Estimated by a model fitted to DFT

Compound; Symmetry; System; Functional; Remark; Result
monoclinic HfO2; P21/c; first-neighbour pair formed by Y at a site normally held by Hf and interstitial Be; surrogate HSE06; -; energy lowering upon pairing, Y_Hf(-1) + Be_i(+2) → Y_Hf–Be_i(+1) 0.66 eV
4H-SiC; -; Be occupying one Si site and substitutional O on the Si site side by side; ML-estimated HSE06; shallow levels aren't counted; ε(+1/0) above the valence band maximum 0.28 eV
C-type Sc2O3; -; Mg on Sc's site next to a vacancy of Sc; ML-HSE06; -; binding energy, neutral complex from neutral partners 1.06 eV
α-quartz SiO2; P3221; As at a site normally held by O as a nearest neighbour of the O_i defect; estimated HSE06; -; complex binding energy, As_O(-1) + O_i(-2) → As_O–O_i(-3) -0.72 eV
zircon-type HfSiO4; -; Ge at a Hf site paired with an O vacancy; estimated HSE06; -; neutral complex dissociation energy 1.41 eV
alpha-Al2O3; R-3c; N on O's site next to Sn on Al's site; estimated HSE06; -; energy released by the reaction N_O(+3) + Sn_Al(+1) → N_O–Sn_Al(+4) -1.12 eV
wurtzite AlN; -; C_N-Zn_Al pair; ML-predicted HSE06; -; stabilization energy of the pair in C_N(+3) + Zn_Al(0) → C_N–Zn_Al(+3) 3.17 eV
cubic Y2O3; Ia-3; substitutional Sr on the Y site adjacent to the Al-on-Y substitution; estimated HSE06; shallow levels aren't counted; ε(-1/-2) referenced to the valence band edge 5.64 eV
rutile TiO2; -; Ni_i interstitial beside a Nb_Ti substitution; estimated HSE06; shallow levels aren't counted; transition level above valence band (+1/0) 3.13 eV
MgO; Fm-3m; single C atom replacing O and the N interstitial side by side; ML-predicted HSE06; -; complex binding energy with E_F at mid-gap 2.47 eV
SnO; P4/nmm; migration of interstitial Be, tetragonal, charge +2; surrogate HSE06; -; activation energy for migration 0.63 eV
BAs; -; Ti_B with a neighbouring V_B carrying total charge +1, zinc-blende; ML-predicted r2SCAN; -; long-range migration barrier 4.01 eV